Calculated results with some random noise added

At the approximate r2SCAN level, interstitial Cr [0] in Al2O3 (θ-phase, unpaired electrons: 4) shows a rate-limiting migration barrier (along [0 1 0]) of 0.38 eV.
At the approximate HSE06 level, the 1NN complex of a single N interstitial with Nb occupying one Hf site in monoclinic HfO2 [P21/c] (remark: Nb_Hf–N_i(-2) can rearrange into a lower defect; Nb_Hf–N_i can rearrange into a lower defect; N_i(-3) can rearrange into a lower defect; the host may rearrange around N_i(-3); N_i can rearrange into a lower defect) shows an energy gain upon Nb_Hf(+1) + N_i(-3) → Nb_Hf–N_i(-2) of 1.61 eV.
According to approximate HSE06, Ti on Mg's site next to a vacancy of Mg in B1 MgO has a transition level below conduction band (+2/+1) of 7.29 eV.
At the approximate HSE06 level, C on O's site in beta-Ga2O3 [C2/m] shows a transition level above valence band (+4/0) of 2.66 eV.